# Neural-network predictions for materials that may not exist

Calculations on 1L-ZrSe₂/Fe (110) with ML-r²SCAN+rVV10 with HSE06 band edges (remark: this method failed a lab check) yield an electron barrier of 0.31 eV.

Calculations on a Ga_Ti center in PbLaRhTiO₆ (R3, #146) with an ML model of the study of a defect (r²SCAN, against HSE06's band edges, with one trapped carrier's self-interaction removed) (remark: further charges may be stable) yield a defect's formation energy in mid-gap, under the growth that favours it of -0.33 eV.